Surrogate-model predictions

Compound & Theory & Work of separation [J m⁻²] \\
\hline
Na2PtO2(010)/ZnF2(100) stack & ML-r2SCAN+rVV10 & 1.09 \\